## Al$_{2}$LaNZn (P4$_{2}$/mnm, no. 136)
ML-r2SCAN meta-GGA results
longitudinal speed of sound: 6.0 km s⁻¹

## LaMgSi (Cmmm, no. 65)
ML-r2SCAN meta-GGA results
longitudinal speed of sound: 5.3 km s⁻¹

## Al$_{3}$CuSc$_{4}$ (P4/mmm, no. 123)
ML-r2SCAN meta-GGA results
longitudinal speed of sound: 6.3 km s⁻¹

## CuNi$_{2}$Pt$_{3}$ (P4/mmm, no. 123)
ML-r2SCAN meta-GGA results
longitudinal speed of sound: 4.6 km s⁻¹